According to ML-r2SCAN+rVV10 with HSE06 band edges, the Pnnm OsAs2(010)/Imma magnesium heptaboride (001) interface has a valence band lineup (film measured from the substrate) of 0.03 eV.
According to ML-r2SCAN+U, SrScTaO5 in C2/c has an electron effective mass of 1.20 m0.